According to ML-r2SCAN+rVV10, CaSrTe2 (P4/mmm) (at 300 K) has a tunnelling percent of conductivity of 1.4.
According to ML-r²SCAN, cubic Cs$_{2}$Sn$_{2}$O$_{3}$ (I2$_{1}$3, no. 199) has an electron polaron binding of 91 meV.
According to ML-HSE, Be$_2$AgB$_3$O$_7$ (No. 15) has an estimated least direct gap of 4.85 eV.
According to ML-r²SCAN, monoclinic Pd$_{8}$Ge$_{2}$Te (C2/m, no. 12) has a reflectance (450 nm) of 48.7 %.
According to ML-r²SCAN, Ca3Ag8Cu (R3m) has a mean interband ε2 from 800 to 2500 nm of 40.3.
At the ML-r2SCAN+U level, tetragonal AgMnCl$_{3}$ (P4/mbm, no. 127) shows a hole mass (in the ab plane) of 2.59 m_e.
According to ML-r²SCAN, monoclinic PO$_{2}$F (phosphenic fluoride) (Cc, no. 9) has a vibrational free energy (100 K) of 94.8 meV/atom.
At the ML-r²SCAN level, Mg5In2S8 (I-4m2) shows a Young's modulus of 53 GPa.
At the ML-r²SCAN level, rhombohedral ThSc$_{2}$Si$_{4}$Sn$_{4}$B (R$\bar{3}$m, no. 166) shows a mean interband ε2 from 800 to 2500 nm of 38.2.
According to ML-HSE, Ag6GeO4(SO4) (P-1) has an estimated least direct gap with spin-orbit coupling of 1.17 eV.
According to ML-r2SCAN+U, orthorhombic CsVOF$_{4}$ (cesium oxotetrafluorovanadate(V)) (Pca2$_{1}$, no. 29) has a Debye temperature of 200 K.
According to ML-r²SCAN, orthorhombic SrFeCoCu$_{2}$SiP$_{4}$ (Cmm2, no. 35) has a longitudinal sound speed of 5.85 km/s.
At the ML-r2SCAN+rVV10 shifted to the HSE06 gap level, tetragonal Fr$_{2}$CaAt$_{4}$ (I4/mmm, no. 139) shows an efficiency of an ideal solar cell 0.5 μm thick by direct absorption of 0.7 %.
According to ML-r2SCAN+rVV10, Ag(111) on YB$_{6}$(111) (remark: this method failed a lab check) has a work of adhesion (at most twice the metal's surface energy) of 1.39 J/m².
According to ML-r2SCAN+rVV10, SrInBi (Pnma) has an interband ε2 (5 eV) of 5.56.
According to ML-r2SCAN with spin–orbit coupling, monoclinic Rb$_{4}$NaNb$_{5}$O$_{15}$ (Pm, no. 6) has a valence spin splitting coefficient α of 0.0798 eV Å.